Machine-learning estimates, not calculations

| crystal | space group | case | method | remark | result |
|---|---|---|---|---|---|
| monoclinic HfO2 | - | nearest-neighbour configuration of the Na_Hf substitutional defect and one Sn atom in place of a host Hf atom | ML-HSE06 | shallow levels aren't counted | thermodynamic charge transition level (0/-1) from the valence band 0.85 eV |
| wurtzite GaN | P63mc | Ag_Ga-Hf_Ga complex | ML-HSE06 | shallow levels aren't counted | 0/-1 level, VBM-referenced 1.18 eV |
| β-Ga2O3 | - | single Cu interstitial paired with an extra F atom between lattice sites at nearest-neighbour distance | ML-estimated HSE06 | shallow levels aren't counted | +1/0 level relative to the VBM 2.28 eV |
| HfZrO4 | Pc | single Zn atom replacing Zr directly beside Ta occupying one Hf site, an ordered alloy | surrogate HSE06 | shallow levels aren't counted | (-1/-2) level measured from the valence band maximum 5.01 eV |